# Properties predicted by machine learning for known or invented materials

ML-r²SCAN run on Ga3AgPd4Ca2 (P-4m2) finished: highest plasma frequency = 4.92 eV
ML-r²SCAN run on Fe5CoMg6 (Cmmm) finished: highest plasma frequency = 3.86 eV
ML-r²SCAN run on Sn3Zn12HfBa16 (R-3) finished: highest plasma frequency = 1.43 eV
ML-r²SCAN run on Sn2Pt2Th (P4/nmm) finished: highest plasma frequency = 4.59 eV
ML-r²SCAN run on YW2O2C (P4/mmm) finished: highest plasma frequency = 4.71 eV
ML-r²SCAN run on MgRe3Pt2 (P21/m) finished: highest plasma frequency = 4.57 eV
ML-r²SCAN run on Al2CrMoTiC2 (R3m) finished: highest plasma frequency = 3.10 eV
ML-r²SCAN run on AgCoZr4P2 (Pm) finished: highest plasma frequency = 2.51 eV
ML-r²SCAN run on Al4MgIn (P-3m1) finished: highest plasma frequency = 9.32 eV
ML-r²SCAN run on Sc6IrAu5 (Cmmm) finished: highest plasma frequency = 5.08 eV
ML-r²SCAN+rVV10 run on Ti8VZr3 (R-3m) finished: highest plasma frequency = 2.32 eV
ML-r²SCAN run on Ga3Ag2Zn2 (C2/m) finished: highest plasma frequency = 8.01 eV
ML-r²SCAN+rVV10 run on InZnSiSe4 (Imma) finished: highest plasma frequency = 3.18 eV
ML-r²SCAN run on Sn2MgY3 (Cmcm) finished: highest plasma frequency = 2.62 eV
ML-r²SCAN run on Fe9Ir2V (P4/n) finished: highest plasma frequency = 4.15 eV
ML-r²SCAN run on Pt6Ni5 (R-3m) finished: highest plasma frequency = 6.60 eV
ML-r²SCAN run on Ru2Fe4Mg2ThC3 (Pm) finished: highest plasma frequency = 1.90 eV
ML-r²SCAN run on Au2Cu3Sc3Ca4 (Cmmm) finished: highest plasma frequency = 3.37 eV
ML-r²SCAN run on LaAu8Al4 (I4/mmm) finished: highest plasma frequency = 5.36 eV
ML-r²SCAN run on Fe4Ta3Ti (P4/mmm) finished: highest plasma frequency = 4.59 eV
ML-r²SCAN+rVV10 run on NbBaP (P4/nmm) finished: highest plasma frequency = 2.58 eV
ML-r²SCAN run on Mg4Sr3C4 (Immm) finished: highest plasma frequency = 2.64 eV
ML-r²SCAN run on Ag14AuAl (Amm2) finished: highest plasma frequency = 7.17 eV
ML-r²SCAN run on Pd2CeSi (Cmcm) finished: highest plasma frequency = 3.70 eV